Estimates from a network trained on simulations (not calculations).

When YPuPo4Te4 (space group P21/m) is calculated with ML-HSE06, the predicted fundamental gap including spin–orbit effects is 0.33 eV.
We ran ML-r2SCAN+rVV10 on a film of NbAs (001) on ScNbO₄ (010) and found that its interface dipole potential step ΔV is 0.49 eV.